Neural-network predictions for materials that may not exist:

We ran ML-RPBE on the (110) Ta<sub>5</sub>Sb<sub>4</sub> surface (space group I4/m) and found that its E<sub>ads</sub> of OOH (RPBE) is 2.80 eV.